At the ML-r2SCAN level, cubic RaTe [Fm$\bar{3}$m, cubic] (temperature: 300) shows an average LTC at room temperature excluding isotope scattering, from r2SCAN Boltzmann transport calculations of 6.3 W m-1 K-1.